Surrogate-model predictions

formula; space group; system; functional; remark; result
gallium(III) nitride; -; migration of the Ni_Ga–Va_Ga pair, q = -2; estimated r²SCAN; -; migration barrier 2.25 eV
ZnS; F-43m; Al migration by the vacancy mechanism, zinc-blende, on Zn's site, paired with a vacancy of Zn, charge -1; ML-r²SCAN; -; migration barrier 1.63 eV
zinc-blende GaAs; F-43m; Se on As's site next to Si on As's site; ML-predicted HSE06; -; complex binding energy for Se_As• + Si_As′ ⇌ (Se_As–Si_As)× (positive if bound) 0.28 eV
rock-salt titanium monocarbide; -; migration of the Sn_C–Va_C pair; surrogate r²SCAN; -; migration barrier 5.6 eV
Ti; P63/mmc; Cd migration by the vacancy mechanism, hcp, on Ti's site, paired with a vacancy of Ti; ML-estimated r²SCAN; -; migration barrier 0.76 eV
cadmium(II) telluride; -; Sbᵢ migration, q = +1; surrogate r²SCAN; -; migration barrier 0.56 eV
cubic yttrium(III) oxide; Ia3̄, cubic; substitutional Ca impurity at the Y site next to K at an interstitial site; estimated HSE06; -; complex binding energy for neutral pair from neutral constituents (positive if bound) 5.38 eV
germanium; -; Zn on a lattice site next to Zn on a lattice site; surrogate HSE06; shallow levels aren't counted; E(-/2-) - E_VBM 0.15 eV